# Machine-learning estimates for real and hypothetical materials

Calculations on a bilayer of LaAsS4 with ML-r2SCAN+rVV10 (remark: this method failed a lab check) yield an interlayer separation energy of 0.264 J/m2.
With ML-r2SCAN+rVV10, we obtain for a bilayer of SbNbTe3 (remark: this method failed a lab check) an interlayer separation energy of 0.332 J/m2.
With ML-r2SCAN+rVV10, we obtain for a bilayer of SP (remark: this method failed a lab check) an interlayer separation energy of 0.247 J/m2.
Calculations on a bilayer of Ba3Fe2O5I2 with ML-r2SCAN+rVV10 (remark: this method failed a lab check) yield an interlayer separation energy of 0.295 J/m2.
With ML-r2SCAN+rVV10, we obtain for bilayer ZrTeSe (remark: this method failed a lab check) an interlayer separation energy of 0.295 J/m2.
Calculations on two-layer In2Te5 (bulk space group 15) with ML-r2SCAN+rVV10 (remark: this method failed a lab check) yield an interlayer separation energy of 0.283 J/m2.
Calculations on a bilayer of TaPdI5 with ML-r2SCAN+rVV10 (remark: this method failed a lab check) yield an interlayer separation energy of 0.234 J/m2.
Calculations on a bilayer of InOCl with ML-r2SCAN+rVV10 (remark: this method failed a lab check) yield an interlayer separation energy of 0.211 J/m2.
With ML-r2SCAN+rVV10, we obtain for a bilayer of VSe2Br2 (remark: this method failed a lab check) an interlayer separation energy of 0.229 J/m2.
With ML-r2SCAN+rVV10, we obtain for a bilayer of TeI2 (remark: this method failed a lab check) an interlayer separation energy of 0.220 J/m2.
With ML-r2SCAN+rVV10, we obtain for a bilayer of BrNiSe4 (remark: this method failed a lab check) an interlayer separation energy of 0.350 J/m2.
With ML-r2SCAN+rVV10, we obtain for a bilayer of V2Se (remark: this method failed a lab check) an interlayer separation energy of 0.489 J/m2.